Neural-network predictions for real and hypothetical materials (not calculations):

When CoAl5Te3O18 (space group P321) is calculated with ML-r²SCAN, the shear modulus is 143 GPa. We ran ML-r²SCAN+rVV10 on orthorhombic Ga4 In6 Te25 (012) (space group P21212, orthorhombic) and found that its ionization potential is 5.2 eV. When a substitutional Sc impurity at the Zr site (Sc_Zr) in orthorhombic Hf2 O3 P2 Zr1 (space group Cmcm, orthorhombic) is calculated with an ML model of the study of a defect (r²SCAN, against HSE06's band edges) (remark: further charges may be stable), the defect's formation energy in mid-gap, under the growth that favours it is 0.6 eV. When monoclinic Co1 Se4 Zn1 (space group P2/m, monoclinic) is calculated with ML-r²SCAN+rVV10, the predicted band gap is 0.0 eV. When the CaHfxSn1−xO3 (x = 0.25)/BaTiO3 interface (substrate: PbTiO3(001)) is calculated with an ML model of a dielectric-dependent hybrid with spin–orbit coupling (remark: this method failed a lab check), the electron barrier from the first layer into the second is -1.6 eV. We ran ML-HSE06 on amorphous Sb18Si9Te47S26 (remark: a learned potential made the glass) and found that its predicted gap without tail states is 1.6 eV. We ran ML-r²SCAN+rVV10 on orthorhombic Bi1 Fe1 (space group Pnma, orthorhombic) and found that its shear modulus is 21 GPa. We ran ML-r²SCAN on La2CuAl6 (space group Fm-3m) and found that its shear modulus is 52 GPa.